# Values estimated by a neural network for real and hypothetical materials (not calculations)

[ML-DFT-r2SCAN] Nb2Co3Ga in P6_3/mmc: Curie Weiss temperature = 1349 K
[ML-r²SCAN+rVV10] LiTlCdSe3 in Pm: electron density of states mass = 0.145 m_e
[ML-DFT-r2SCAN] BiAsO4 in P-1, neutral vacant As site (VAs), As-rich conditions: unrelaxed formation energy = 13.2 eV
[ML-r²SCAN+rVV10] Y8As3Te4O in R-3m: formation energy with spin-orbit coupling = -1.88 eV/atom
[ML-DFT-r2SCAN] BaSr3Ge4O12 in P6_222: distance to the next conduction band = 1.13 eV
[ML-DFT-r2SCAN] Hf4Pd13Mn3 in P1: size of the spin polarisation at Fermi level = 0.9 %
[ML-DFT-r2SCAN] Ag4Au3Zr in Immm: volume = 17.9 Å³/atom
[ML-r²SCAN+SOC] Tl5AlO7 in Cc: conduction spin splitting coefficient α = 0.1323 eV Å
[ML-DFT-r2SCAN] LaMn6Ge6 in P6/mmm: resistivity times mean free path along best axis = 23.9 ×10⁻¹⁶ Ω m²
[ML-r²SCAN+rVV10] SbAsS3 in P2_1/c, neutral vacant S site (VS): change of the net moment by a vacancy = -0.003 μB
[ML-DFT-r2SCAN] ScCo4Ru in F-43m: log moment slope with log volume = 0.61
[ML-DFT-r2SCAN] Ca2Al2O5 in Ima2, at 300 K: four phonon percent of heat carrying phonons scattering = 10.0
[ML-DFT-r2SCAN] AlPdGe2Si in I4mm: bulk over shear modulus = 2.92
[ML-r²SCAN+rVV10] Cs6Y3Sc3Te4S8 in Pca2_1: cohesive energy = 4.60 eV/atom
[ML-r²SCAN+U shifted to the HSE06 gap] Cr2O3 in C2/m: refractive index at 589 nm = 2.26
[ML-DFT-r2SCAN] Mg4Co3Cr16 in P-1: interband ε2 (0.75 eV) = 38.5
[ML-DFT-r2SCAN] Rb2NbZnTe2O2 in Cmc2_1: density = 4.46 g/cm³
[ML-r²SCAN+U+rVV10] MnO2 in R-3m, at 300 K: lattice thermal conductivity in 100 nm grains = 46 W/(m K)
[ML-DFT-r2SCAN] ZrAu2 in P6/mmm: interband ε2 (1.25 eV) = 27.8
[ML-r²SCAN+U] Zn2Mn3O8 in C2/m, for T = 300 K: lattice thermal conductivity = 12.8 W/(m K)
[ML-r²SCAN+U] Ba2V5O8(SO4)4 in R-3m: net magnetic moment = 0.128 μB/atom
[ML-r²SCAN+rVV10 shifted to the HSE06 gap] BaNb2S6 in C2/m: efficiency of an ideal solar cell 0.5 μm thick by direct absorption = 23.6 %
[ML-r²SCAN+SOC] Ag3TaBr2Cl6 in C2/m: valence spin splitting = 0.00 meV
[ML-DFT-r2SCAN] Hf2Co5Pd6Pt5Au6 in R3m: absorption of a small sphere in water (400 to 700 nm) = 14.8 μm²/μm³